# Machine-learning estimates for known or invented materials

ML-HSE06 + SOC gives the GaAs/In0.0625Al0.9375As0.6875P0.3125 interface, coherently strained to (110)-oriented Ge (remark: this method failed a lab check) an electron barrier from the first layer into the second of 0.03 eV.
ML-HSE06 + SOC gives the Al0.25Ga0.75As0.8125P0.1875/In0.625Ga0.375As interface, coherently strained to (001)-oriented GaAs (remark: this method failed a lab check) a hole barrier from the first layer into the second of -0.42 eV.
ML-r²SCAN gives the (001) surface of Mg4Al2Ag3SbTeS9 (I-42m) an ionization energy of 5.46 eV.
ML-r²SCAN predicts that the (010) face of yttrium(III) sulfide (Y2S3) (Cc) has an ionization energy of 5.68 eV.
ML-r²SCAN+rVV10 gives Ba3Ga2Sb4 (C2/c) an estimated band gap of 0.40 eV.
ML-r²SCAN predicts that MgGeSeO6 (P312) (temperature: 300) has a mean lattice thermal conductivity with one isotope of each element at 300 K by the Boltzmann equation in r2SCAN of 16.0 W/(m K).
ML-r²SCAN+rVV10 with HSE06 band edges predicts that monolayer GeS in contact with Nb2CS2 (remark: this method failed a lab check) has an electron barrier of 2.15 eV.
ML-HSE predicts that AgHf2La5Sr3O15 (P1) has an electronic permittivity of 3.92.